Properties predicted by machine learning (not calculations):

We ran ML-r2SCAN on the (10-11) face of hexagonal barium magnesium zinc phosphide (Ba2MgZn2P3) [P63/mmc] (from the bulk band edges) and found that its EA is 2.5 eV.
When the (102) surface of NaYCoWO6 [P21] (from the bulk band edges) is calculated with ML-r2SCAN+U, the EA is 3.3 eV.
When the (010) surface of Ga2As6S9O9 [P21/c] (from the bulk band edges) is calculated with ML-r2SCAN, the EA is 3.7 eV.
When the orthorhombic Ge2CoO4 (100) surface [Pnma] (from the bulk band edges) is calculated with ML-r2SCAN+U, the EA is 3.2 eV.
We ran ML-r2SCAN on the (20-1) surface of La2Ti4O11 [C2/c] (from the bulk band edges) and found that its EA is 3.4 eV.
We ran ML-r2SCAN on the (001) face of orthorhombic barium holmium copper selenide (BaHoCuSe3) [Pnma] (from the bulk band edges) (remark: 4f levels left out) and found that its EA is 1.6 eV.
We ran ML-r2SCAN+U on the (310) face of monoclinic calcium nickel oxide (Ca2Ni3O8) [C2/m] (from the bulk band edges) and found that its EA is 4.7 eV.
We ran ML-r2SCAN on the orthorhombic BaTeO4 (210) surface [Pnma] (from the bulk band edges) and found that its EA is 3.9 eV.
When the triclinic La3As3WS5 (010) surface [P1] (from the bulk band edges) is calculated with ML-r2SCAN, the EA is 4.0 eV.
When the triclinic C11H10Cl2CuIB2Se2 (010) surface [P-1] (from the bulk band edges) is calculated with ML-r2SCAN+rVV10, the EA is 2.6 eV.
When the (0001) surface of SrNi4O8 [R-3m] (from the bulk band edges) is calculated with ML-HSE06, the EA is 1.6 eV.
We ran ML-r2SCAN+rVV10 on the (011) surface of Si2NBr5 [P21/c] (from the bulk band edges) and found that its EA is 2.4 eV.
We ran ML-r2SCAN on the (001) surface of BaSr3Se2S6O28 [P21] (from the bulk band edges) and found that its EA is 3.7 eV.
We ran ML-HSE06 on the triclinic Rb2ZnSb(SH)S3 (011) surface [P-1] (from the bulk band edges) and found that its EA is 1.5 eV.
We ran ML-r2SCAN+rVV10 on the (001) surface of Pd(HfO3)2 [P21/c] (from the bulk band edges) and found that its EA is 5.4 eV.
We ran ML-r2SCAN on the (101) face of tetragonal barium cerium zinc sulfide (BaCe2ZnS5) [I4/mcm] (from the bulk band edges) and found that its EA is 4.1 eV.